{"formula": "Ag1 In3 Ni1 S3", "sg": "#156", "xc": "ML-r2SCAN meta-GGA", "lowest Drude plasma frequency [eV]": 0.9}
{"formula": "Fe3 N8 Sc4 Ti2", "sg": "#174", "xc": "ML-r2SCAN meta-GGA", "lowest Drude plasma frequency [eV]": 0.6}
{"formula": "Ga1 O4 Zn2 Zr1", "sg": "#123", "xc": "ML-r2SCAN meta-GGA", "lowest Drude plasma frequency [eV]": 1.4}
{"formula": "Al11 Ga14 Mn3 Tc12", "sg": "#123", "xc": "ML-r2SCAN meta-GGA", "lowest Drude plasma frequency [eV]": 1.3}